## I3NSr3 (C2/m, monoclinic)
ML-DFT-r2SCAN results
mean electron effective mass: 0.57 m_e

## Zr2H9C13NO (Cc)
ML-r2SCAN+rVV10 results
mean electron effective mass: 4.5 m_e

## F2KNa (P21/m, monoclinic)
ML-DFT-r2SCAN results
mean electron effective mass: 0.57 m_e

## Cu7F8O8Pt (C2/c, monoclinic)
ML-r2SCAN+U results
mean electron effective mass: 4.6 m_e